Estimates, from a fitted model

For each compound: ML-estimated energy of formation [eV/at.]; ML-estimated bulk modulus [GPa]; ML-estimated thermal conductivity λ [W/(m K)]
P42/n Hf3Si is -0.60 136 3.95
Mn2Yb (Fd-3m, #227) is -0.11 68 4.63
Fe3Ca5 (I4/mcm, #140) is 0.08 32.4 5.6
YbNaLi2Cl6 is -2.31 25.6 1.27
RhF4 (rhodium tetrafluoride) is -1.55 25.2 3.20
BaRu3I11 is -0.52 18.2 0.56
GaSbSe2S is -0.52 27.0 1.07
La3NO6 is -3.06 110 2.16
SbN5O8 is -0.25 12.7 1.82
Mg2Ho is -0.11 45.9 18.1
Ir8Y is -0.23 277 33.3
CsSeO3 (Pm-3m, #221) is -1.36 18.8 1.08
CuNi2 is -0.01 169 121
CS is 0.37 4.15 7.1
Ag7SbS6 is -0.16 41.9 0.252
Zr3TbNa2K3O10 is -3.05 78 1.55
MgH2SeO5 is -1.51 47.9 2.73
NaHoCl4 is -2.43 22.7 1.19
Dy2Pt2O7 is -2.24 217 5.9
RbClO2F2 is -1.09 13.0 0.70
KSbCl4 is -1.40 13.8 0.59
Sn2Mo is -0.05 117 6.6
Si0.1689B4.0531C is -0.09 214 57
TaOCl3 is -1.95 19.6 1.06
LaAl0.29Ni4.71 is -0.29 137 24.5
PdBiPb is -0.22 70 13.1
Li6SbAuS3I6 is -0.92 18.4 0.57
Ir11Ni3V18 is -0.38 256 10.4
HfMn1.15Ge1.85 is -0.50 136 4.16
F4Mo is -2.50 29.3 4.05
Mg4Sb3 is -0.47 37.7 1.61
Tm4MnI3 is -0.96 37.7 1.20